Estimates, from a fitted model

Each compound, then its ML-estimated low-frequency dielectric constant
BiO6TaZr | 76
Zn0.94Cu0.06O | 9.4
CaLaPO | 22.5
AsS10Sb5 | 73
I4/mmm I6MoRb2 | 8.3
Sr2CuTe0.92W0.08O6 | 14.4
CGe3Si2 | 13.6
Al2Cs2O7Sb2 | 8.3
Cl2I6MnP2 | 7.2
AlCoO6Y2 | 15.1
CaCe0.018HoNbO6.036Sr | 26.7
Be0.73Mg0.27O | 8.3
O3SbSc | 12.2
HfMgO6Tb2 | 19.0
Ca4La3PrO10 | 25.4
H6NaO6V | 5.9